Estimated by a model fitted to DFT

CoSi2(111) (fluorite type) with a Hf(0001) overlayer; estimated r²SCAN+rVV10 (remark: this method has passed no lab check, and failed one on pairs that react); ideal work of separation: 4.18 J/m²
SrN2O6(100) (Pa-3) deposited on Cu3TaS4(100) (P-43m); estimated r²SCAN+rVV10; ideal work of separation: 0.43 J/m²
Ca(110) (Fm-3m) deposited on ZnO(11-20) (P63mc); estimated r²SCAN+rVV10 (remark: this method failed a lab check: work of separation); ideal work of separation: 1.97 J/m²
NiS(02-21) (R3m) deposited on Bi2Se3(0001) (R-3m); estimated r²SCAN+rVV10 (remark: this method failed a lab check: work of separation); ideal work of separation: 0.43 J/m²
NiAl(110) on IrO2(110) (rutile structure); estimated r²SCAN+rVV10 (remark: this method has passed no lab check, and failed one on pairs that react); ideal work of separation: 3.09 J/m²
Fm-3m Cu(111) on Cmce P(010); estimated r²SCAN+rVV10 (remark: this method failed a lab check: work of separation); ideal work of separation: 1.51 J/m²
I-4 Cu2ZnSnS4(100) on Cmc21 Rb2S3(010); estimated r²SCAN+rVV10; ideal work of separation: 0.41 J/m²
BaPd(010) (Cmcm) deposited on SiO2(01-11) (P3221); estimated r²SCAN+rVV10 (remark: this method failed a lab check: work of separation); ideal work of separation: 1.94 J/m²
NbN(10-10) (P-6m2) deposited on HgCdO2(11-1) (C2/m); estimated r²SCAN+rVV10 (remark: this method failed a lab check: work of separation); ideal work of separation: 1.03 J/m²
InTe(110) (Fm-3m) deposited on Pd(100) (Fm-3m); estimated r²SCAN+rVV10; ideal work of separation: 2.35 J/m²
TaB2(0001) (P6/mmm) deposited on Cr5B3(112) (I4/mcm); estimated r²SCAN+rVV10; ideal work of separation: 5.54 J/m²
ScSe(100) (Fm-3m) deposited on PbTiO3(110) (Pm-3m); estimated r²SCAN+rVV10 (remark: this method failed a lab check: work of separation); ideal work of separation: 1.77 J/m²